Estimates, from a fitted model

Columns: ML-estimated high-frequency permittivity; ML-estimated total thermal conductivity [W/(m K)]; ML-estimated atomic volume Ω [Å^3]
Pb3MnTa2O9 | 5.7 1.46 13.72
Mo$_{0.04}$W$_{0.96}$O$_{2}$ | 7.4 13.5 10.99
Ba$_{1.83}$Mg$_{0.31}$Ta$_{1.69}$O$_{6.39}$ | 4.2 1.81 13.80
Ge$_{3}$(GaO$_{3}$)$_{4}$ [No. 220] | 3.1 6.4 12.61
Cs$_{0.08}$Na$_{0.92}$NH$_{2}$ | 2.4 3.07 11.95
CaMg3O12Ti4 | 4.9 2.92 10.25
Cd$_{0.85}$Zn$_{0.15}$O | 5.1 4.08 12.60
MnCuRuO6 | 11 5.6 10.20
CaMgZnSb$_{2}$ | 11 1.95 26.5
MgBe$_{2}$O$_{3}$ | 2.9 30.4 7.98
Dy$_{4}$Zr$_{4}$Bi$_{2}$O$_{17}$ | 4.8 1.17 13.63
CuIn$_{0.88}$Al$_{0.12}$S$_{2}$ | 6.7 3.35 20.8
Rb$_{0.25}$K$_{0.75}$F | 1.9 2.59 20.0
Al$_{0.608}$La$_{0.032}$In$_{0.13}$Ga$_{0.23}$N [No. 186] | 4.7 8.3 11.54
IrAs$_{2}$O$_{7}$ [No. 2] | 4.7 7.3 12.48
SnNCl | 4.6 8.1 19.07
Na$_{0.99}$K$_{0.01}$Cl | 2.3 5.6 22.5
Cd3HgBi2Te7 | 15 0.452 32.1
KNbGeS$_{5}$ | 6.1 1.23 24.4
CaCu3Ti3.6Ge0.4O12 | 6.3 3.01 10.10
EuZn$_{2}$Cd$_{3}$Sb$_{4}$ | 18 1.09 27.1
Ba(MgN)$_{2}$ | 5.6 4.45 15.97
Cd$_{4}$In$_{4}$Te$_{3}$Se$_{7}$ | 7.0 1.07 29.8
NaSb$_{2}$PdAuS$_{6}$ | 9 1.12 22.6
SnHfTe3 | 16 0.88 31.0
In2Ti2O7 | 5.2 2.46 11.31
antifluorite magnesium methanide | 7.7 20.4 13.46
Sr$_{2}$Mg$_{2}$Al$_{12}$O$_{22}$ | 2.6 3.92 12.53
Gd$_{2}$BeO$_{4}$ | 4.0 3.24 12.69
GaSb$_{2}$As | 20 7.7 26.2
Sm2Cu4O9 | 7.4 3.87 11.42
SnCr$_{2}$O$_{4}$ [No. 227] | 5.5 4.19 11.92